Surrogate-model predictions

Li(110) on MoO2(010) (tugarinovite structure)
functional: ML-estimated r²SCAN+rVV10
remark: this method has passed no lab check, and failed one on pairs that react
work of separation: 2.58 J/m^2

Pm-3m AuZn(111) on P63mc CdSe(0001)A
functional: ML-estimated r²SCAN+rVV10
remark: this method failed a lab check: work of separation
work of separation: 1.09 J/m^2

rhombohedral NaTlO2(10-14) with an orthorhombic potassium peroxide (010) overlayer
functional: ML-estimated r²SCAN+rVV10
work of separation: 0.58 J/m^2

tetragonal manganese dioxide (101) with a monoclinic tantalum diarsenide (10-1) overlayer
functional: ML-estimated r²SCAN+rVV10
remark: this method failed a lab check: work of separation
work of separation: 1.69 J/m^2

half-Heusler yttrium platinum antimonide (110) with a zircon terbium vanadate (100) overlayer
functional: ML-estimated r²SCAN+rVV10
work of separation: 1.47 J/m^2

rhombohedral perovskite LaCuO3(01-12) with a L12 ScRh3(100) overlayer
functional: ML-estimated r²SCAN+rVV10
work of separation: 6.02 J/m^2

CuAu-I-type platinum manganese (101) with an antifluorite dirhodium phosphide (100) overlayer
functional: ML-estimated r²SCAN+rVV10
work of separation: 4.1 J/m^2

Pm-3m MgAg(111) on Im-3m Na(111)
functional: ML-estimated r²SCAN+rVV10
work of separation: 1.2 J/m^2

CuAu(101) on Sr-ended SrSnO3(010) (orthorhombic perovskite structure)
functional: ML-estimated r²SCAN+rVV10
remark: this method failed a lab check: a work of adhesion's change between two substrates
work of separation: 0.84 J/m^2

tetragonal barium ditelluride (101) with a rhombohedral nickel subsulfide (10-11) overlayer
functional: ML-estimated r²SCAN+rVV10
remark: this method failed a lab check: work of separation
work of separation: 0.8 J/m^2

orthorhombic BaPd(010) with a hexagonal thulium(0001) overlayer
functional: ML-estimated r²SCAN+rVV10
work of separation: 1.45 J/m^2

Pm-3m FeNi3(100) on I4/mcm Ni2B(211)
functional: ML-estimated r²SCAN+rVV10
work of separation: 4.58 J/m^2

lanthanum(111) in contact with lithium oxide (110) (antifluorite structure)
functional: ML-estimated r²SCAN+rVV10
remark: this method failed a lab check: a work of adhesion's change between two substrates
work of separation: 1.08 J/m^2

rhombohedral RbHoSe2(0001) with a zircon-type yttrium orthovanadate (100) overlayer
functional: ML-estimated r²SCAN+rVV10
work of separation: 0.3 J/m^2

rhombohedral Ge4As2Te7(0001) with a C49 zirconium disilicide (021) overlayer
functional: ML-estimated r²SCAN+rVV10
remark: this method failed a lab check: work of separation
work of separation: 0.71 J/m^2

orthorhombic cadmium diphosphide (100) with a hexagonal ruthenium(10-10) overlayer
functional: ML-estimated r²SCAN+rVV10
remark: this method failed a lab check: work of separation
work of separation: 2.58 J/m^2